Machine-learning estimates, not calculations

Formula & Theory & Remark & Interfacial work of separation [J m⁻²] \\
\hline
Hf(0001) grown on Rb2TeCl6(111) & ML-r2SCAN+rVV10 & this method failed a lab check: work of separation & 2.02 \\
HfS2(0001) grown on ThO2(111) & ML-r2SCAN+rVV10 & - & 0.44 \\
Pd2Ge(10-10) grown on SiC2N4(100) & ML-r2SCAN+rVV10 & this method failed a lab check: work of separation & 1.43 \\
Ho(0001) grown on Ta2C(0001) & ML-r2SCAN+rVV10 & - & 3.57 \\